ML-HSE06 predicts that the point defect Tl_Ba in Ba4Tl2SbAsSe6O6 (P-1) (remark: further charges may be stable) has a (0/+1) CTL above the VBM of 0.40 eV.
ML-HSE06 gives the point defect Cl_O in strontium tungstate (I4_1/a) (remark: further charges may be stable) a (0/+1) CTL above the VBM of 3.93 eV.
ML-r2SCAN+rVV10 with HSE06 band edges gives the ZrC(100)/ML SnO junction (remark: this method failed a lab check) a Schottky barrier height for electrons of 1.81 eV.
ML-r2SCAN+rVV10 gives La2YAs3 (P-3m1) a ΔE_f of -1.82 eV per atom.